Machine-learning estimates, not calculations

* R3̄m PdCoO₂(011̄2)/Fm3̄m Rh(110) stack: ML-predicted r²SCAN+rVV10 work per unit area to separate the interface into two free surfaces 2.68 J m-2
* Im3̄m Li(111)/P6̄m2 WC(101̄0) stack: ML-predicted r²SCAN+rVV10 work per unit area to separate the interface into two free surfaces 2.93 J m-2
* Fm3̄m NbN(100)/Pm3̄m ScRh₃(100) stack: ML-predicted r²SCAN+rVV10 work per unit area to separate the interface into two free surfaces 3.63 J m-2
* film of Zr(0001) on CeO₂(111): ML-predicted r²SCAN+rVV10 (remark: this method failed a lab check: a work of adhesion's change between two substrates) reversible work per unit area to separate the interface into two free surfaces 3.42 J m-2
* Pm3̄m LuMg(110)/Cmc2₁ K₂Se₃(010) stack: ML-predicted r²SCAN+rVV10 (remark: this method failed a lab check: work of separation) work per unit area to separate the interface into two free surfaces 2.84 J m-2
* Pnnm Pd₂B(010)/Pm3̄m LaMg(110) stack: ML-predicted r²SCAN+rVV10 work per unit area to separate the interface into two free surfaces 3.02 J m-2
* Fm-3m InTe(110) on Fm-3m GeTe(110): ML-predicted r²SCAN+rVV10 (remark: this method failed a lab check: work of separation) work per unit area to separate the interface into two free surfaces 0.82 J m-2
* P6̄2m Pt₂Ge(101̄0)/P6₃/mmc Mg(101̄0) stack: ML-predicted r²SCAN+rVV10 work per unit area to separate the interface into two free surfaces 2.94 J m-2
* P63/mmc AlTi4N3(0001) on I4/mmm Bi2O2Te(101): ML-predicted r²SCAN+rVV10 (remark: this method failed a lab check: work of separation) work per unit area to separate the interface into two free surfaces 3.99 J m-2
* Cmcm La₃TaO₇(001)/I4₁/amd TiO₂(112) stack: ML-predicted r²SCAN+rVV10 work per unit area to separate the interface into two free surfaces 0.95 J m-2
* F4̄3m CdSe(111)A/P6₃/mmc LaSeF(0001) stack: ML-predicted r²SCAN+rVV10 work per unit area to separate the interface into two free surfaces 1.01 J m-2
* Pm3̄n V₃Sn(100)/R32 Ni₃S₂(101̄1) stack: ML-predicted r²SCAN+rVV10 work per unit area to separate the interface into two free surfaces 2.96 J m-2
* P21/m MoTe2(001) on Pmn21 Cu2MgSiSe4(110): ML-predicted r²SCAN+rVV10 (remark: this method failed a lab check: work of separation) work per unit area to separate the interface into two free surfaces 0.27 J m-2
* film of Cu(001) on Nb₂O₅(110): ML-predicted r²SCAN+rVV10 (remark: this method failed a lab check: a work of adhesion's change between two substrates) reversible work per unit area to separate the interface into two free surfaces 1.1 J m-2
* I41/amd ZrSiO4(100) on I4/mmm Ba2ZrO4(110): ML-predicted r²SCAN+rVV10 work per unit area to separate the interface into two free surfaces 1.77 J m-2
* film of Cu₃Au(111) on RuSi(110): ML-predicted r²SCAN+rVV10 (remark: this method has passed no lab check, and failed one on pairs that react) reversible work per unit area to separate the interface into two free surfaces 3.03 J m-2
* film of Au(001) on YAlO₃(001): ML-predicted r²SCAN+rVV10 (remark: this method failed a lab check: a work of adhesion's change between two substrates) reversible work per unit area to separate the interface into two free surfaces 1.02 J m-2
* P6₃/mmc Pt₂Si₃(0001)/Fd3̄m ZrW₂(111) stack: ML-predicted r²SCAN+rVV10 work per unit area to separate the interface into two free surfaces 4.46 J m-2
* R3̄m NaInSe₂(101̄4)/R3̄m KTbS₂(101̄4) stack: ML-predicted r²SCAN+rVV10 work per unit area to separate the interface into two free surfaces 0.83 J m-2
* P2₁/c Bi₂O₃(101̄)/I4/mmm Ba₂ZrO₄(110) stack: ML-predicted r²SCAN+rVV10 work per unit area to separate the interface into two free surfaces 0.53 J m-2
* I4/mcm W₂B(101)/Pm3̄m ScRh₃(100) stack: ML-predicted r²SCAN+rVV10 work per unit area to separate the interface into two free surfaces 5.8 J m-2
* Pnma YF3(101) on F-43m AlAs(111)A: ML-predicted r²SCAN+rVV10 work per unit area to separate the interface into two free surfaces 0.86 J m-2
* P6₃/mmc Nb₄AlC₃(0001)/R3̄m AgScO₂(112̄0) stack: ML-predicted r²SCAN+rVV10 (remark: this method failed a lab check: work of separation) work per unit area to separate the interface into two free surfaces 2.82 J m-2
* Cmcm Fe₃Al₂Si₄(001)/I4/mmm NbGa₃(101) stack: ML-predicted r²SCAN+rVV10 work per unit area to separate the interface into two free surfaces 3.21 J m-2